# Learned estimates of DFT results for possibly hypothetical materials (not simulated directly)

| compound | symmetry | case | theory | remark | result |
|---|---|---|---|---|---|
| a-Fe₆₅B₁₈C₁₇ (at.%) | - | - | ML-DFT-r2SCAN | a learned potential made the glass | formation energy per atom (E_form) 0.15 eV per atom |
| H₁₂I₂N₂Si₁₂Zn(012̄) | P1̄, No. 2 | from the bulk band edges | ML-DFT-HSE06 | - | ionization potential 5.80 eV |
| MgNi₂Pd₂ | P4/mbm, No. 127 | - | ML-DFT-r2SCAN | without LO-TO splitting | highest-frequency Γ mode without LO–TO splitting 292 cm-1 |
| Zn2Ge3O8 | C2/m | temperature: 300 | ML-DFT-r2SCAN | - | direction-averaged phonon thermal conductivity of the isotopically pure crystal at room temperature from the Boltzmann transport equation with r2SCAN 14.4 W m-1 K-1 |
| MoV₂W₉ | P3m1, No. 156 | - | ML-r²SCAN, from the Fermi surface | - | ⟨ωp⟩ 6.16 eV |
| Ho₅Sb₇ | C2/m, No. 12 | V_Ho⁰ center, under holmium-rich conditions | ML-DFT-r2SCAN | - | E_f 4.03 eV |
| NaO₃Pa | R3̄c, No. 167 | - | ML-r²SCAN+rVV10 | - | predicted electronic band gap 3.54 eV |
| AgF₁₁Sb₂ | I4/mcm, No. 140 | - | ML-DFT-r2SCAN | - | E_form -2.25 eV per atom |
| In₀.₅₆₂₅Ga₀.₄₃₇₅As₀.₁₂₅P₀.₈₇₅/GaSb₀.₁₈₇₅P₀.₈₁₂₅ heterostructure, (001) orientation, at the in-plane lattice constant of GaAs | - | - | ML-HSE06 with spin–orbit coupling | this method failed a lab check | electron barrier from In₀.₅₆₂₅Ga₀.₄₃₇₅As₀.₁₂₅P₀.₈₇₅ into GaP₀.₈₁₂₅Sb₀.₁₈₇₅ 0.15 eV |
| RbNaS | P4/nmm | S vacancy | ML-r²SCAN+rVV10 with HSE06 band edges | further charges may be stable | donor level (0/1+) above Ev 2.53 eV |
| Ir₂RhSSe₃ | Cm, No. 8 | - | ML-DFT-r2SCAN | without LO-TO splitting | highest-frequency Γ mode without LO–TO splitting 362 cm-1 |
| InNS₂Zn₂ | Imm2, No. 44 | - | ML-DFT-HSE06 | - | predicted electronic band gap 1.97 eV |
| cubic InSb(110) on orthorhombic SnWO₄(010) | - | - | ML-r²SCAN+rVV10 with HSE06 band edges | - | hole barrier from InSb into SnWO₄ 1.14 eV |
| K₅Nb₁₂O₃₆Zr₆ | C2/m, No. 12 | - | ML-DFT-r2SCAN | - | predicted electronic band gap 0.00 eV |
| LaO₃Ti | Cc, No. 9 | - | ML-r²SCAN+U | without LO-TO splitting | highest-frequency Γ mode without LO–TO splitting 677 cm-1 |
| CdTe(001)/YPd₃ interface | - | - | ML-DFT-r2SCAN | - | areal energy density of the interface 0.25 J m-2 |
| Au₂S₂Sr | P1̄, No. 2 | 300 K | ML-r²SCAN+rVV10 | - | lattice contribution to thermal conductivity in the isotopically pure limit 1.30 W m-1 K-1 |
| Sc3Ti2N4 | P-3m1 | (0001) surface | ML-r²SCAN+rVV10 | - | surface energy γ 1.75 J m-2 |
| Nb(110) on top of Ti-ended TiB₂(0001) | - | - | ML-r²SCAN+rVV10 | this method failed a lab check | work of separation (WoS) 4.80 J m-2 |
| Ag₆AlMg₂Sr₃Zr | P4/mmm, No. 123 | - | ML-DFT-r2SCAN | - | bulk modulus B 50.1 GPa |
| amorphous SiO₂/HfO₂ gate stack with 75% Tl–25% Y oxide dipole layer | - | - | ML-DFT-r2SCAN | a learned potential made the glass; this method failed a lab check; the HfO2 is largely crystalline | threshold-voltage change (ΔVTH) -1.024 V |
| As₃CrMgSe₆ | I4̄m2, No. 119 | - | ML-DFT-r2SCAN | - | predicted electronic band gap 0.24 eV |
| TiSi₂(010) [Fddd]/B2 TmTl(110) interface, fit 2 | - | - | ML-r²SCAN+rVV10 | this method failed a lab check | work of interfacial separation 2.30 J m-2 |
| AuSb₄Y₂ | P4̄m2, No. 115 | - | ML-r²SCAN+rVV10 | - | rigidity modulus 31.2 GPa |